Approximate values: calculated results with some random noise added.

Estimated energy change on moving the impurity from bulk silicon to the interface for Na_i at the Ge/Si(001) heterointerface (impurity sheet density 1.69×10¹⁴ cm⁻²) (approximate DFT-HSE06): about -0.22 eV.
The predicted energy of segregation to the interface from within Si0.75Ge0.25 for the Si/Si0.75Ge0.25(001) heterostructure with Tl replacing an interfacial Ge or Si atom (impurity sheet density 1.66×10¹⁴ cm⁻²) (remark: the alloy is an ordered stand-in), using approximate DFT-r2SCAN, is -0.08 eV.
What does approximate DFT-r2SCAN give for the energy change on moving the impurity from bulk silicon to the interface of bismuth occupying the silicon site at the interface of GaP grown on (001)-oriented silicon (impurity sheet density 0.84×10¹⁴ cm⁻²)? -0.02 eV.
Our approximate DFT-HSE06 estimate of the energy of segregation to the interface from within Al0.25Ga0.75As for the Al0.25Ga0.75As/GaAs(001) heterojunction with an interfacial Cu interstitial (impurity sheet density 1.56×10¹⁴ cm⁻²) is about -0.05 eV.
Result for F as an interstitial at the interface of Ge on Si(001) (1.69×10¹⁴ per cm²), approximate DFT-r2SCAN level, energy change on moving the impurity from bulk silicon to the interface: -0.26 eV.
Approximate DFT-r2SCAN | an interfacial Se_Ge or Se_Si defect in the Si0.75Ge0.25/Si(001) heterostructure (impurity sheet density 1.69×10¹⁴ cm⁻²) (remark: the alloy is an ordered stand-in) | energy change on moving the impurity from bulk silicon to the interface | about -0.06 eV
The value we adopt for the approximate DFT-HSE06 energy change on moving the impurity from bulk silicon to the interface of C_Ge or C_Si at the Ge/Si(111) interface (impurity sheet density 1.95×10¹⁴ cm⁻²) is about -0.04 eV.
Evaluating the energy change on moving the impurity from bulk silicon to the interface for aluminum occupying the silicon site at the interface of GaP grown on (001)-oriented silicon (impurity sheet density 1.69×10¹⁴ cm⁻²) with approximate DFT-r2SCAN gives about -1.1 eV.
Result for Sb_Ge or Sb_Si at the Ge/Si(111) interface (impurity sheet density 1.95×10¹⁴ cm⁻²), approximate DFT-r2SCAN level, energy change on moving the impurity from bulk germanium to the interface: about -0.2 eV.
Q: What is the approximate DFT-r2SCAN energy change on moving the impurity from bulk germanium to the interface for Cl as an interstitial at the interface of GaAs on Ge(110) (1.46×10¹⁴ per cm²)? A: -0.46 eV.
The approximate DFT-HSE06 value of the energy of segregation to the interface from within Si0.5Ge0.5 for Se in place of Ge or Si at the interface of Si0.5Ge0.5 on Ge(001) (1.55×10¹⁴ per cm²) (remark: the alloy is an ordered stand-in) is -0.05 eV.
Using approximate DFT-r2SCAN, we find that the energy of segregation to the interface from within In0.5Al0.5As for the Ga-for-Al or Ga-for-In substitution at the heterointerface of In0.5Al0.5As on (001)-oriented InP (impurity sheet density 1.43×10¹⁴ cm⁻²) is about -0.1 eV.
Property: energy of segregation to the interface from within GaAs; system: the Mg-for-Ga or Mg-for-In substitution at the heterointerface of In0.25Ga0.75As on (001)-oriented GaAs (impurity sheet density 0.78×10¹⁴ cm⁻²); approximate DFT-r2SCAN value: about -0.3 eV.
